Machine-learning estimates, not calculations

{"compound": "alpha-Al2O3", "space_group": "R-3c", "system": "interstitial Cu next to interstitial H", "method": "ML-estimated HSE06", "binding energy (positive if they attract) (Cu_i(+1) + H_i(-1) → Cu_i–H_i(0)) [eV]": 1.27}
{"compound": "4H-SiC", "space_group": "P63mc", "system": "B_C-F_C pair", "method": "ML-estimated HSE06", "remark": "shallow levels aren't counted", "charge transition level (+2/0) below the conduction band minimum [eV]": 1.73}
{"compound": "zinc-blende GaAs", "system": "fluorine replacing an arsenic atom paired with zinc at a gallium site", "method": "surrogate HSE06", "remark": "shallow levels aren't counted", "+1/-1 ionization level above the VBM [eV]": 1.06}
{"compound": "HfO2", "space_group": "Pca21", "system": "first-neighbour pair formed by a single Sr atom replacing Hf and interstitial Fe", "method": "ML-HSE06", "remark": "shallow levels aren't counted", "location of ε(+2/+1) above the valence band edge [eV]": 1.31}
{"compound": "Hf0.5Zr0.5O2 in hafnia's polar orthorhombic form, with Hf and Zr in alternate (001) planes", "system": "indium atom occupying a hafnium site beside silver substituting for hafnium", "method": "ML-predicted HSE06", "association energy for Ag_Hf(+1) + In_Hf(0) → Ag_Hf–In_Hf(+1) [eV]": 0.7}
{"compound": "α-quartz SiO2", "space_group": "P3221", "system": "single O interstitial as a nearest neighbour of a single N atom replacing O", "method": "ML-predicted HSE06", "neutral complex dissociation energy [eV]": 2.02}
{"compound": "beta-Ga2O3", "system": "V_O-Ga_i complex", "method": "estimated HSE06", "binding energy in the neutral charge state [eV]": 1.12}
{"compound": "2H-WSe2", "system": "Ag_W substitutional defect directly beside the Mn_W substitutional defect", "method": "ML-HSE06", "binding energy (positive if they attract) (Ag_W(-1) + Mn_W(0) → Ag_W–Mn_W(-1)) [eV]": 0.71}